Estimated by a model fitted to DFT

Compound & Symmetry & System & Functional & Remark & Result \\
\hline
β-Ga2O3 & - & one Li atom in an interstitial position and Ti substituting for Ga side by side & ML-predicted HSE06 & - & charge-neutral pair binding energy 0.03 eV \\
Si & - & Cd_int(+2), diamond-cubic & estimated HSE06 & - & energy barrier for diffusion (excluding formation) 0.61 eV \\
BeO & - & +1 state of Ru on interstitial sites, wurtzite & estimated r2SCAN & - & migration barrier 1.44 eV \\
rhombohedral LaAlO3 & - & nearest-neighbor pair of a Cl interstitial and a vacant La site & estimated HSE06 & shallow levels aren't counted & transition level above valence band (-2/-3) 2.99 eV \\
wurtzite ZnO & - & Ag on Zn's site next to Cu on Zn's site & surrogate HSE06 & shallow levels aren't counted & energy of the 0/-1 transition above the valence band top 1.21 eV \\
CuAu-I ordered InGaAs2 & P-4m2 & nearest-neighbour pair of one O atom in an interstitial position and Si at a site normally held by In, an ordered alloy & ML-HSE06 & - & neutral binding energy 0.48 eV \\
zinc-blende AlAs & F-43m & S on As's site next to interstitial Cu & ML-predicted HSE06 & - & complex binding energy with E_F at the conduction band's bottom 0.82 eV \\
ferroelectric orthorhombic HfO2 & - & vacant Hf site beside Ba in place of one Hf atom & ML-estimated HSE06 & - & stabilization energy of the pair in Ba_Hf(-2) + v_Hf(0) → Ba_Hf–v_Hf(-2) 1.96 eV \\